Task: estimate the ML-DD-RSH-CAM result for Mg on the Ba site in monoclinic Ba2MgO6W (P21/c, no. 14) (remark: further charges may be stable).
Answer: transition level above valence band (0/-1) 5.06 eV

Task: estimate the ML-DD-RSH-CAM result for Mg on Ga's site in GaAlSb2 (I-42d) (remark: further charges may be stable).
Answer: transition level above valence band (0/-1) 0.00 eV

Q: What does ML-HSE06 give for Ni incorporated on the Bi sublattice in orthorhombic Ag47BiS24 (Amm2, no. 38) (remark: further charges may be stable)?
A: The transition level above valence band (0/-1) is 0.28 eV.

Task: estimate the ML-HSE06 result for interstitial Sb in Y3ScSb2S14 (P21) (remark: further charges may be stable).
Answer: transition level above valence band (0/-1) 1.33 eV